Machine-learning estimates, not calculations

formula; space group; system; functional; remark; result
c-Si; -; interstitial Na atom and Ag on the Si sublattice side by side; surrogate HSE06; -; binding energy (positive if they attract) (Fermi level at the conduction band's bottom) 1.14 eV
zircon-type ZrSiO₄; -; Ti substituting for Zr neighboring vanadium at an interstitial site; estimated HSE06; shallow levels aren't counted; (2−/−) charge transition level above the VBM 6.05 eV
β-Ga2O3; C2/m; complex of Mg occupying one Ga site and the Ag-on-Ga substitution at nearest-neighbour separation; surrogate HSE06; -; energy released by the reaction Ag_Ga(-2) + Mg_Ga(-1) → Ag_Ga–Mg_Ga(-3) -0.75 eV
monoclinic HfO2; P21/c; W occupying one Hf site with Se substituting for O as its nearest neighbour; surrogate HSE06; shallow levels aren't counted; +1/0 ionization level above the VBM 3.33 eV